Estimates for ideal, clean interfaces

formula	method	remark	work of separation [J/m²]
Ir(111) on PbO(001) (litharge structure)	surrogate r2SCAN+rVV10	this method failed a lab check: a work of adhesion's change between two substrates	1.2
film of Y2C3(100) on FeRh(100)	surrogate r2SCAN+rVV10	-	2.6
Pm-3m NbRh3(110) on R-3m AgInO2(01-12)	surrogate r2SCAN+rVV10	this method failed a lab check: work of separation	2.5
Pbcn W2C(101) on Pnma SnSe(100)	surrogate r2SCAN+rVV10	this method failed a lab check: work of separation	2
film of Co2FeAl(110) on InGaN2(100) [wurtzite (11-20)]	surrogate r2SCAN+rVV10	this method failed a lab check: work of separation	2.1
film of Rh2P(110) on Pt2Ge3(100)	surrogate r2SCAN+rVV10	-	2.6
film of β-Co(111) on KNdTe2(10-11)	surrogate r2SCAN+rVV10	this method failed a lab check: work of separation	1
film of RuAl(100) on Ti3AlN(100)	surrogate r2SCAN+rVV10	-	7.1
film of Ti2AlC(0001) on Mo2B(101)	surrogate r2SCAN+rVV10	-	4.8
film of ScPt3(111) on YCo5(0001)	surrogate r2SCAN+rVV10	-	4
film of LaB6(111) on CrB(010)	surrogate r2SCAN+rVV10	-	3.2
film of FeAl6(111) on Ta2Ni(101)	surrogate r2SCAN+rVV10	-	4.3
film of Ta5N6(0001) on hexagonal CdSe(0001)A	surrogate r2SCAN+rVV10	this method failed a lab check: work of separation	2.1
film of NbRh3(100) on Cr2AlC(0001)	surrogate r2SCAN+rVV10	-	5.6
film of BaPd(010) on Gd2BiO2(101)	surrogate r2SCAN+rVV10	-	1
Fe(110)/TiAl-ended Ti3AlN(111)	surrogate r2SCAN+rVV10	this method has passed no lab check, and failed one on pairs that react	4.8
film of ScB2(10-11) on TiIr3(110)	surrogate r2SCAN+rVV10	-	4.5
P63/mmc Ho(0001) on Fm-3m Rb2PtCl6(111)	surrogate r2SCAN+rVV10	this method failed a lab check: work of separation	2.1
F-43m GaAs(110) on P-4m2 InGaP2(112) [zincblende (110)]	surrogate r2SCAN+rVV10	-	1.8
film of ZrH2(101) on Zr3O(10-11)	surrogate r2SCAN+rVV10	-	2.4
film of Hf2S(10-12) on Ca4Sb2O(001)	surrogate r2SCAN+rVV10	this method failed a lab check: work of separation	1.5
film of SmRh(111) on VTc(110)	surrogate r2SCAN+rVV10	-	3.7
film of V3Si(100) on SrPd2(111)	surrogate r2SCAN+rVV10	-	2.6
film of Ta4AlC3(0001) on TaSb2(10-1)	surrogate r2SCAN+rVV10	-	2.4